Properties predicted by machine learning for possibly hypothetical materials (not simulated directly).

* amorphous Sb34Ge39Te27: ML-r²SCAN with HSE06's shift (remark: a learned potential made the glass; this method failed a lab check) predicted Tauc gap 0.27 eV
* Pd<sub>3</sub>Si<sub>2</sub>S<sub>6</sub> in R-3m: ML-r²SCAN+rVV10 mean lattice thermal conductivity with one isotope of each element at 300 K by the Boltzmann equation in r2SCAN 7.5 W/(m K)